Values estimated by a neural network for real and hypothetical materials.

[ML-r²SCAN with HSE06's shift] a-(B2O3)0.325(SiO2)0.464(MgO)0.212 (remark: a learned potential made the glass; this method failed a lab check): estimated Tauc gap energy E_T = 7.3 eV
[ML-r²SCAN with HSE06's shift] amorphous Mo59Al25K16 oxide (remark: a learned potential made the glass; this method failed a lab check): estimated Tauc gap energy E_T = 4.3 eV
[ML-r²SCAN with HSE06's shift] amorphous Si43Ca41B16 oxide (remark: a learned potential made the glass; this method failed a lab check): estimated Tauc gap energy E_T = 6.5 eV
[ML-r²SCAN with HSE06's shift] a-In8As35Sb57 (remark: a learned potential made the glass; this method failed a lab check): estimated Tauc gap energy E_T = 0.3 eV
[ML-r²SCAN with HSE06's shift] a-B3Se82S15 (remark: a learned potential made the glass; this method failed a lab check): estimated Tauc gap energy E_T = 1.5 eV
[ML-r²SCAN with HSE06's shift] a-(Nb2O5)0.475(Ta2O5)0.164(TiO2)0.311(SiO2)0.049 (remark: a learned potential made the glass; this method failed a lab check): estimated Tauc gap energy E_T = 4.2 eV
[ML-r²SCAN with HSE06's shift] amorphous Ge8As92 (remark: a learned potential made the glass; this method failed a lab check): estimated Tauc gap energy E_T = 0.9 eV
[ML-r²SCAN with HSE06's shift] a-(ZrO2)0.76(HfO2)0.14(SiO2)0.1 (remark: a learned potential made the glass; this method failed a lab check): estimated Tauc gap energy E_T = 5.2 eV
[ML-r²SCAN with HSE06's shift] amorphous Ta69Si15B11Ba5 oxide (remark: a learned potential made the glass; this method failed a lab check): estimated Tauc gap energy E_T = 4.8 eV
[ML-r²SCAN with HSE06's shift] a-Ge46As13Te37Se4 (remark: a learned potential made the glass; this method failed a lab check): estimated Tauc gap energy E_T = 0.4 eV
[ML-r²SCAN with HSE06's shift] amorphous Nb15Se85 (remark: a learned potential made the glass; this method failed a lab check): estimated Tauc gap energy E_T = 1.4 eV
[ML-r²SCAN with HSE06's shift] amorphous Pb47Ba44Te9 oxide (remark: a learned potential made the glass; this method failed a lab check): estimated Tauc gap energy E_T = 2.6 eV